Estimated by a model fitted to DFT

formula & theory & remark & result \\
\hline
Pm-3m LaCd(100) on P63/mmc Be(0001) & ML-predicted r²SCAN+rVV10 & - & interface separation energy 2.58 J m⁻² \\
C2/m Al2O3(100) on P4/nmm BaZrN2(001) & ML-predicted r²SCAN+rVV10 & - & interface separation energy 0.68 J m⁻² \\
C2/m Ti8Se3(001) on Fm-3m Ni(100) & ML-predicted r²SCAN+rVV10 & - & interface separation energy 4.26 J m⁻² \\
Pa-3 PdSb2(111) on Pm-3m TmTl(111) & ML-predicted r²SCAN+rVV10 & - & interface separation energy 2.72 J m⁻² \\
cubic MgAu(110) on a rhombohedral Bi(01$\bar{1}$2) substrate & ML-predicted r²SCAN+rVV10 & - & interface separation energy 1.12 J m⁻² \\
tetragonal YSi$_2$(001) on a tetragonal K$_2$MgH$_4$(001) substrate & ML-predicted r²SCAN+rVV10 & this method failed a lab check: work of separation & interface separation energy 0.46 J m⁻² \\
tetragonal Co$_2$B(101) on a cubic Na$_2$S(111) substrate & ML-predicted r²SCAN+rVV10 & this method failed a lab check: work of separation & interface separation energy 0.86 J m⁻² \\
Pm-3m UO3(100) on Pnma SrSnO3(010) & ML-predicted r²SCAN+rVV10 & - & interface separation energy 1.31 J m⁻² \\
trigonal Sc$_2$C(0001) on a cubic Ge(100) substrate & ML-predicted r²SCAN+rVV10 & this method failed a lab check: work of separation & interface separation energy 2.84 J m⁻² \\
fcc Th(100) on a δ-Ni$_2$Si(100) substrate & ML-predicted r²SCAN+rVV10 & - & interface separation energy 3.99 J m⁻² \\
orthorhombic SiSe$_2$(010) on a cubic CdSe(100) substrate & ML-predicted r²SCAN+rVV10 & - & interface separation energy 0.31 J m⁻² \\
cubic LaCd(110) on a hexagonal Hf$_5$Ge$_3$(10$\bar{1}$0) substrate & ML-predicted r²SCAN+rVV10 & - & interface separation energy 2.69 J m⁻² \\
cubic Yb(111) on a tetragonal Cu$_2$CdSnS$_4$(001) substrate & ML-predicted r²SCAN+rVV10 & this method failed a lab check: work of separation & interface separation energy 2.11 J m⁻² \\
F-43m LuNiSb(100) on Pnma BaCeO3(010) & ML-predicted r²SCAN+rVV10 & - & interface separation energy 1.9 J m⁻² \\
cubic ZrRu(110) on an orthorhombic Ca$_3$SiO(100) substrate & ML-predicted r²SCAN+rVV10 & this method failed a lab check: work of separation & interface separation energy 1.48 J m⁻² \\
WC-type MoP(0001) on a hexagonal CdS(0001)B substrate & ML-predicted r²SCAN+rVV10 & this method failed a lab check: work of separation & interface separation energy 3.14 J m⁻² \\
orthorhombic YGe$_3$(010) on a β-NaN$_3$(11$\bar{2}$0) substrate & ML-predicted r²SCAN+rVV10 & this method failed a lab check: work of separation & interface separation energy 0.71 J m⁻² \\
cubic NiAl(110) on a cubic CsPbBr$_3$(100) substrate & ML-predicted r²SCAN+rVV10 & this method failed a lab check: work of separation & interface separation energy 0.52 J m⁻² \\
I4/mmm Y2BiO2(101) on I4/m Ti5Se4(100) & ML-predicted r²SCAN+rVV10 & - & interface separation energy 0.51 J m⁻² \\
B2 TbMg(110) on an orthorhombic SiS$_2$(010) substrate & ML-predicted r²SCAN+rVV10 & this method failed a lab check: work of separation & interface separation energy 1.45 J m⁻² \\
I4/mcm Hf2Ge(112) on P2/c InTaO4(010) & ML-predicted r²SCAN+rVV10 & this method failed a lab check: work of separation & interface separation energy 2.8 J m⁻² \\
tetragonal AgInS$_2$(101) on a cubic ScNiBi(110) substrate & ML-predicted r²SCAN+rVV10 & - & interface separation energy 1.54 J m⁻² \\
hexagonal YGa$_2$(0001) on a rhombohedral RbDyO$_2$(10$\bar{1}$4) substrate & ML-predicted r²SCAN+rVV10 & this method failed a lab check: work of separation & interface separation energy 1.5 J m⁻² \\
hexagonal Pm(0001) on a rhombohedral CaCO$_3$(0001) substrate & ML-predicted r²SCAN+rVV10 & this method failed a lab check: work of separation & interface separation energy 1.06 J m⁻² \\
Im-3m Mo(100) on I4/mcm Cr5B3(101) & ML-predicted r²SCAN+rVV10 & - & interface separation energy 5.84 J m⁻² \\
interface between Pt(111) and N-ended Ta$_2$N(0001) & ML-predicted r²SCAN+rVV10 & this method has passed no lab check, and failed one on pairs that react & work of interfacial separation per unit area 2.52 J m⁻² \\
interface between Ta(110) and layered boron nitride-structured BN(0001) & ML-predicted r²SCAN+rVV10 & this method failed its lab check & work of interfacial separation per unit area 0.43 J m⁻² \\
cubic MgAg(100) on an orthorhombic KO(110) substrate & ML-predicted r²SCAN+rVV10 & this method failed a lab check: work of separation & interface separation energy 0.76 J m⁻² \\
bcc Nb(110) on a rock-salt LiF(100) substrate & ML-predicted r²SCAN+rVV10 & this method failed a lab check: work of separation & interface separation energy 0.48 J m⁻² \\
P63/mmc Dy(10-11) on Fd-3m Bi2Ru2O7(111) & ML-predicted r²SCAN+rVV10 & - & interface separation energy 5.24 J m⁻² \\
tetragonal Y$_2$BiO$_2$(001) on a pyrochlore La$_2$Sn$_2$O$_7$(100) substrate & ML-predicted r²SCAN+rVV10 & this method failed a lab check: work of separation & interface separation energy 3.19 J m⁻² \\
interface between Ca(111) and BaF$_2$(110) & ML-predicted r²SCAN+rVV10 & this method failed a lab check: a work of adhesion's change between two substrates & work of interfacial separation per unit area 0.62 J m⁻² \\